These calculated values have been blurred a little, so none is exact

* polar orthorhombic HfO2, nearest-neighbour pair of the F_O substitutional defect and one Sc atom in place of a host Hf atom: approximate HSE06 binding energy of the 0 complex 0.59 eV